Machine-learning estimates, not calculations

| compound | method | remark | work of separation [J/m²] |
|---|---|---|---|
| bcc W(110) deposited on CoB(210) | ML-predicted r2SCAN+rVV10 | - | 5.3 |
| LaCd(100) deposited on RuO₂(110) | ML-predicted r2SCAN+rVV10 | - | 4.5 |
| Pm-3m FeNi3(110) on P63/mmc InSe(0001) | ML-predicted r2SCAN+rVV10 | this method failed a lab check: work of separation | 1.5 |
| P63/mmc NiAs(10-10) on P6/mmm BaAg5(11-21) | ML-predicted r2SCAN+rVV10 | - | 1.7 |
| Gd₂BiO₂(101) deposited on ZrSi₂(001) | ML-predicted r2SCAN+rVV10 | - | 1.3 |
| Tl(0001) deposited on As₂Te₃(001) | ML-predicted r2SCAN+rVV10 | this method failed a lab check: work of separation | 0.5 |
| P63/mmc WB2(0001) on P4/nmm ZrSiSe(001) | ML-predicted r2SCAN+rVV10 | - | 2.2 |
| fcc Co(111) deposited on ScB₂(0001) | ML-predicted r2SCAN+rVV10 | - | 5.4 |